Compound; Space group; Method; Effective hole mass for density of states calculations [m_e]
KLaMgTeO6; Amm2; ML-r2SCAN meta-GGA; 5.0